Sc4GeS2 (space group Cmcm) by ML-r2SCAN meta-GGA -> elastic constant C66 83.2 GPa
Sr-Mn-Ga compound SrMnGa3 (space group Cmcm) by ML-r2SCAN meta-GGA -> product of resistivity and mean free path 28.8 ×10⁻¹⁶ Ω m²
Cs4PbBr6 (cesium lead bromide) (space group R-3c) by ML-r²SCAN+rVV10 shifted to the HSE06 gap -> νd 24.7
P43212 Y2Ge2O7(100) on Fd-3m Si(111) by ML-r²SCAN+rVV10 -> interfacial dipole energy 0.01 eV